These calculated values have been blurred a little, so none is exact.

Next is Cu(111) on TiAl-ended Ti3AlN(001) (antiperovskite structure) (remark: this method failed its lab check), where approximate r2SCAN+rVV10 puts the work of separation at about 2.76 J/m².
When Fm-3m SrCl2(111) on P-4m2 InGaSb2(100) [zincblende (110)] is treated with approximate r2SCAN+rVV10, the work of separation is 0.9 J/m².
Entry for a defect chalcopyrite ZnAl2Se4(001)/trigonal Er2O2Se(01-11) junction: approximate r2SCAN+rVV10 work of separation = 1.0 J/m².
Note on a D8m V5Si3(101)/rhombohedral Ti5Al2C3(0001) junction: work of separation with approximate r2SCAN+rVV10 is 4.5 J/m².
Note on a tetragonal MoO2(100)/tetragonal BaO2(110) junction (remark: this method failed a lab check: work of separation): work of separation with approximate r2SCAN+rVV10 is 0.32 J/m².
In the approximate r2SCAN+rVV10 description of a cubic SrHg(100)/cubic VN(100) junction, the work of separation is 1.3 J/m².
Approximate r2SCAN+rVV10 | a tetragonal Ti5Te4(110)/triclinic HfZrO4(001) [baddeleyite (001)] junction (remark: this method failed a lab check: work of separation) | work of separation | about 1.36 J/m²
Question: For Cu3Au(111) on rutile-structured IrO2(100), what is the work of separation in approximate r2SCAN+rVV10? Answer: about 2.45 J/m².
The table lists the approximate r2SCAN+rVV10 work of separation for a rhombohedral Th3N4(0001)/tetragonal TeO2(110) junction as 1.9 J/m².
Estimated work of separation for P212121 BaGeO3(001) on P63/mmc InGaO3(0001) (approximate r2SCAN+rVV10): about 1.0 J/m².
For the work of separation for an α-Bi2Ti4O11(100)/tetragonal Sr2TiO4(001) junction, the approximate r2SCAN+rVV10 value is 0.62 J/m².
The approximate r2SCAN+rVV10 prediction for the work of separation of Pb(111) on HfO2(101) (tetragonal zirconia type) (remark: this method failed a lab check: a work of adhesion's change between two substrates) is about 0.47 J/m².
In the case of a hexagonal Dy(10-10)/CsCl-type TlCl(100) junction (remark: this method failed a lab check: work of separation), the work of separation from approximate r2SCAN+rVV10 is about 1.8 J/m².
The work of separation that approximate r2SCAN+rVV10 assigns to Ca(001) on Ti-ended 211 MAX-structured Ti2AlC(0001) is about 1.91 J/m².
